At the ML-r2SCAN with HSE06's shift level, amorphous (SiO₂)₀.₉₁₂(Y₂O₃)₀.₀₃₆(GeO₂)₀.₀₅₂ (remark: a learned potential made the glass; this method failed a lab check) shows a predicted optical band gap Eg from the Tauc plot of 6.59 eV.

At the ML-r2SCAN level, amorphous Zr₉₂N₈ (at.%, ρ = 2.433 g/cm³) (remark: a learned potential made the glass) shows a static relative permittivity εr of 17.4.

At the ML-r2SCAN+rVV10 level, U4ReSn3O24 in P4/mmm shows a compression modulus of 77 GPa.

According to ML-r2SCAN+U, Ni3Mo7O20 in Cmmm has a ΔHf of -1.83 eV/atom.

At the ML-r2SCAN level, Ba₂RhGa₃ in P6₃/mmc shows a predicted Eg of 0.00 eV.

At the ML-RPBE level, the (011̄2) surface plane of K₃RbTa₄O₁₂ in R3̄m shows an adsorption energy of OH calculated with the RPBE functional of 1.26 eV.

According to ML-r2SCAN, a dilute Al solute in Nb in Im-3m has a ΔH_sol (elemental solute reference) of -0.75 eV.

At the ML-r2SCAN level, Hf₂Zr₂Ti₃Zn₆Cr in C2/m shows a Drude plasma energy ħΩ_p of 1.79 eV.

According to ML-r2SCAN+rVV10, amorphous Ta₀.₈₆Sr₀.₀₇P₀.₀₇O₂.₁₈₆N₀.₁₄ (remark: a learned potential made the glass) has a density of 7.14 g/cm^3.

At the ML-r2SCAN level, amorphous Co51P35B14 (remark: a learned potential made the glass; the modulus is about 15% above a fully relaxed glass's) shows an elastic modulus of 168 GPa.

At the ML-r2SCAN level, the (130) surface of KTb2CuSe4 in Cmcm (remark: 4f levels left out) shows an IP of 4.52 eV.

According to ML-r2SCAN, a neutral Cu vacancy in Cu₂GeO₃ in Imm2 (copper-rich environment) has a ΔEf of -0.15 eV.